Approximate values from a learned model for known or invented materials

- CaRhAs (I4₁md): ML-DFT (r2SCAN) (remark: without LO-TO splitting) highest Γ-point phonon frequency 269 cm^-1
- BaLaAgTeSe2 (Cmcm): ML-r2SCAN+rVV10 (remark: without LO-TO splitting) highest Γ-point phonon frequency 168 cm^-1